Properties predicted by machine learning for possibly hypothetical materials (not simulated directly)

We ran ML-r2SCAN meta-GGA on Hf2ScTi3V12Ge6 [Immm] and found that its elastic stiffness C13 is 86 GPa. When the (001) surface of LiSiO3 [Pmma] (from the bulk band edges) is calculated with ML-HSE06 hybrid DFT, the electron affinity χ is 2.47 eV. We ran ML-r2SCAN+rVV10 and r2SCAN on PuBr3-type NdBr3 and found that its strongest IR peak position is 129 1/cm. We ran ML-r2SCAN + spin-orbit coupling on CaZnF4 [I4/mcm] and found that its r2SCAN+SOC band gap is 5.50 eV.